Surrogate-model predictions

[surrogate r2SCAN+rVV10] HfB12(110) [Fm-3m]/RuAl(110) [Pm-3m] junction: work of separation = 5.23 J/m^2